Machine-learning estimates, not calculations

Within ML-estimated r²SCAN+rVV10, Im-3m Fe(100) grown on Pm-3n V3Si(100) is found to have an ideal work of separation of 4.46 J/m2.
Pm-3m BaNbO3(111) on P63/mmc InGaO3(0001) was studied in ML-estimated r²SCAN+rVV10 (remark: this method failed a lab check: work of separation), where its ideal work of separation equals 3.14 J/m2.
Within ML-estimated r²SCAN+rVV10, P4/mmm TaRu(101) grown on P4/mmm FePt(001) is found to have an ideal work of separation of 5.15 J/m2.
Pm-3m ScAl3(100) on P63/mmc Ru(10-10) was studied in ML-estimated r²SCAN+rVV10, where its ideal work of separation equals 4.4 J/m2.
Within ML-estimated r²SCAN+rVV10, P4_2/mnm IrO2(110) grown on P6_3/mmc Cd(10-10) is found to have an ideal work of separation of 1.97 J/m2.
Within ML-estimated r²SCAN+rVV10, Fm-3m Ac(110) grown on Im-3m Cr(110) is found to have an ideal work of separation of 2.23 J/m2.
Within ML-estimated r²SCAN+rVV10, Pm-3m LaCd(110) grown on Fd-3m LaRu2(110) is found to have an ideal work of separation of 2.92 J/m2.
Within ML-estimated r²SCAN+rVV10, P4/mcc TaTe4(100) grown on P6/mmm ZrB2(0001) is found to have an ideal work of separation of 2.52 J/m2.
Within ML-estimated r²SCAN+rVV10, P6_3mc MgTe(11-20) grown on R-3c LaAlO3(01-12) is found to have an ideal work of separation of 1.55 J/m2.
Within ML-estimated r²SCAN+rVV10, Cmcm TaB(010) grown on Fm-3m NbN(100) is found to have an ideal work of separation of 5.93 J/m2.
C2/c Cu6Sn5(110) grown on Pmmn TaNi3(100) was studied in ML-estimated r²SCAN+rVV10, where its ideal work of separation equals 2.93 J/m2.
Within ML-estimated r²SCAN+rVV10, P6_3/mcm Hf5Ge3(10-11) grown on R-3m As(0001) is found to have an ideal work of separation of 2.15 J/m2.